Surrogate-model predictions

With surrogate r2SCAN+rVV10, we obtain for CuZn (110) on a RhSi (001) (FeSi structure) substrate (remark: this method has passed no lab check, and failed one on pairs that react) a work of separation of 2.62 J/m².